We used a machine-learned model to estimate what the named method would give for every value below; these are not calculations or measurements. Some random noise has been added.

In the case of In at a site normally held by Mo paired with Br on the S sublattice at nearest-neighbour distance in monolayer MoS2, the pair dissociation energy (energy needed to split the neutral pair into isolated neutral defects) from estimated HSE06 is 2.3 eV.
For reference, the estimated HSE06 neutral-pair binding energy (positive when the pair is more stable than its separate neutral parts) for one Cr atom in place of a host In atom paired with the Cr_i defect at nearest-neighbour distance in In0.5Ga0.5As, with In and Ga in alternate (001) planes (the real alloy is mostly random) is 1.7 eV.
For reference, the estimated r2SCAN bulk-to-interface transfer energy (dopant energy at the best interface site minus that in the semiconductor) for one Cu atom in an interstitial position at an interface site in the Hf/Si(110) stack (remark: an idealized interface) is about -1.63 eV.
When a substitutional Sb atom where TaSi2 (CrSi2 type) meets Ge(110) (remark: an idealized interface) is treated with estimated r2SCAN, the interfacial dopant segregation energy is -1.42 eV.
At the estimated r2SCAN level, the relaxed separation energy per unit area for the Cu(111)/rhombohedral MoB2-type MoB2(10-14) stack with Cl at an areal density of 5.7 nm^-2 between the layers (remark: not checked against measurements) is 0.11 J/m².
